Machine-learning estimates for known or invented materials:

Li2Sc3Mn2FeF18 (P42/m) by ML-hybrid DFT (HSE06) → estimated electronic band gap 3.23 eV
YNi5 contact on SiGe (110) by ML-DFT (r2SCAN) → energy per unit interface area -0.60 J m⁻²
Ti3Si12NiSbMo4 (#129) by ML-DFT (r2SCAN) → resistivity ρ at 300 K 37.4 uOhm cm
Sc7MoN9(2-1-12) slab (#149) by ML-DFT (r2SCAN) → ionization potential 4.03 eV
a-Te-Sb-Se-Bi (29 at.% Sb, 21 at.% Se and 20 at.% Bi, balance Te) by ML-r²SCAN+rVV10 (remark: a learned potential made the glass) → formation energy E_f -0.11 eV atom⁻¹
ErCu4Be (#187) by ML-DFT (r2SCAN) → plasma frequency ωp 5.55 eV
C12H28N6NiO6 (#2) by ML-r²SCAN+rVV10 → effective mass of holes 14.8 m₀
cubic ZrOS, Nb_Zr defect by ML-r²SCAN with HSE06 band edges (remark: further charges may be stable) → (0/−) defect level above the top of the valence band 2.65 eV
Sc2AlSe(10-10) slab (#194) by ML-RPBE → DFT (RPBE) adsorption energy for H* -0.51 eV
Nb (Im-3m), dilute Mn solute by ML-DFT (r2SCAN) → solution energy relative to the elemental solute 0.19 eV
Ac6Ti2AgS12 (#12) by ML-DFT (r2SCAN) → G-modulus 31.0 GPa
Li2SrSnS4 (#121), V_Li^0 defect, lithium chemical potential at its upper limit by ML-r²SCAN+rVV10 → E_form 3.67 eV